Ba₄Sr₂Y₂ScPt₉ (No. 5) | ML-DFT-r2SCAN | solar absorptivity of the opaque material 50.5 %
intermetallic Y₂Sr₆Au (No. 225) | ML-DFT-r2SCAN | DFT+SOC formation energy -0.12 eV per atom
melt-quenched amorphous (Ga₂O₃)₀.₃₅₈(SnO₂)₀.₅₀₇(In₂O₃)₀.₁₃₄ | ML-r²SCAN+rVV10 (remark: a learned potential made the glass) | mean bond distance 2.012 angstrom
silver manganese tin selenide (Ag₂MnSnSe₄) (No. 31), for T = 300 K | ML-DFT-r2SCAN | thermal diffusivity due to phonons 0.382 mm²/s